Learned estimates of DFT results for real and hypothetical materials.

- CuF₅La in C2/c: ML-r²SCAN+U hole effective mass 11.6 m₀
- ZnAl10O16 in R3m, Sc on Zn's site: ML-hybrid DFT (HSE06) (remark: further charges may be stable) E(+1/0) - E_VBM 5.95 eV
- Sr₃Co gate on HfSiO₄: ML-DFT (r2SCAN) (remark: a learned potential made the glass; this method failed a lab check) EWF 3.64 eV
- InBO3 in R-3c, O vacancy: ML-DD-RSH-CAM (remark: further charges may be stable) acceptor ionization energy (0/−1) 6.06 eV